About these data: all values are estimated by a machine-learned model of the named method and are neither calculated nor measured. Some random noise has been added.

For the separation energy per unit area (after relaxation, impurity kept on the side that minimizes the energy) for Pd(001) on W2C(111) (ζ-Fe2N structure) with H at a dose of 7.1e14 cm^-2 trapped beneath the film (remark: this method has passed no lab check, and failed one on pairs that react), the estimated r2SCAN+rVV10 value is about 3.7 J/m².
Modelling Rh(111) in contact with LiF(001) (rock salt structure) across an interface containing C at 0.50 monolayer coverage (remark: not checked against measurements) with estimated r2SCAN, one finds that the relaxed work of separation (impurity left on the energetically preferred surface) is about 0.1 J/m2.
Entry for a film of Cu3Au(111) on C49-type TiSi2(111) with N impurities at 1.2e15 cm⁻² at the interface (remark: this method has passed no lab check, and failed one on pairs that react): estimated r2SCAN+rVV10 work of separation (relaxed, with the impurity staying on whichever surface gives the lower energy) = 1.6 J/m².
For the impurity-modified work of separation of Ta(110) deposited over 5.7e14 N atoms per square centimetre on rock salt-type ZrN(001) (remark: not checked against measurements), estimated r2SCAN yields 1.7 J/m2.
Result for Nb(110) on PtCoO2(01-12) (delafossite structure) with a sheet density of 4.3e14 Mn atoms per cm² trapped beneath the film (remark: not checked against measurements), estimated r2SCAN level, relaxed film-substrate work of separation: 3.26 J/m².
Next is an interface holding F at a coverage of 0.62 ML between Ag(001) and tetragonal zirconia-type ZrO2(001) (remark: not checked against measurements), where estimated r2SCAN puts the interfacial work of separation at 1.16 J/m2.
Note on the Au(111)/CuAl2-type Ta2Si(112) junction incorporating a sheet density of 6.9e14 B atoms per cm² (remark: not checked against measurements): relaxed work of adhesion with estimated r2SCAN is about 2.4 J/m².
Property: relaxed work of separation (impurity left on the energetically preferred surface); system: the Ni(111)/baddeleyite-type HfO2(001) interface with O impurities at 1.3e15 cm⁻² (remark: not checked against measurements); estimated r2SCAN value: 0.5 J/m².
Estimated r2SCAN puts the film-substrate work of separation (including relaxation, with the impurity remaining on the surface where it is more stable) for a layer of Ag(001) on a substrate of TaSi2(11-21) (C40 structure) with 11.3 atoms of Cl per square nanometre sandwiched between them (remark: not checked against measurements) at about 0.3 J/m2.
With the estimated r2SCAN+rVV10 functional, the interfacial work of separation (both surfaces relaxed, impurity retained by the one that binds it more strongly) for a film of Ca(111) on Ti-ended 211 MAX-type Ti2AlC(0001) with S at 4.1 atoms per nm² at the interface (remark: this method has passed no lab check, and failed one on pairs that react) works out to 2.1 J/m².
Within the estimated r2SCAN+rVV10 approximation, the relaxed film-substrate work of separation for the Ca(111)/ScB2(10-11) (aluminium diboride structure) boundary decorated with F at a coverage of 1.22 ML (remark: this method has passed no lab check, and failed one on pairs that react) takes the value 1.7 J/m2.
The value we adopt for the estimated r2SCAN+rVV10 work of separation (relaxed, with the impurity staying on whichever surface gives the lower energy) of the Pt(111)/tetragonal zirconia-type ZrO2(001) interface after the addition of an amount of P equivalent to 0.58 ML (remark: this method failed a lab check: a work of adhesion's change between two substrates) is about 0.6 J/m².
Going by estimated r2SCAN, the interfacial work of separation for the interface between Tl(0001) and ζ-Fe2N-type Mo2C(110) containing 9.2 atoms/nm² of B (remark: not checked against measurements) should be 1.2 J/m2.
Result for the Pd(111)-on-X2 oxyorthosilicate-type Y2SiO5(001) interface carrying C at 2.1 atoms per nm² (remark: not checked against measurements), estimated r2SCAN level, work of adhesion (energy per area to part the interface into relaxed surfaces, leaving the impurity where the energy is lower): 0.9 J/m2.
Here the relaxed adhesion energy (work per area to split the interface, minimized over which surface keeps the impurity) for a layer of Ni(111) on a substrate of MnP-type NiGe(210) with C at 11.0 atoms per nm² sandwiched between them (remark: not checked against measurements) is given by estimated r2SCAN as about 1.28 J/m².
For Be(0001) in contact with Ti-ended aluminium diboride-type TiB2(0001) across an interface containing a sheet density of 6.3e14 N atoms per cm² (remark: not checked against measurements), the relaxed separation work at the estimated r2SCAN level of theory is about 3.7 J/m2.
The relaxed adhesion energy (work per area to split the interface, minimized over which surface keeps the impurity) for La(001) deposited over 9.5 atoms of Al per square nanometre on B-ended TiB2(0001) (aluminium diboride structure) (remark: this method has passed no lab check, and failed one on pairs that react), according to estimated r2SCAN+rVV10, is 3.9 J/m2.
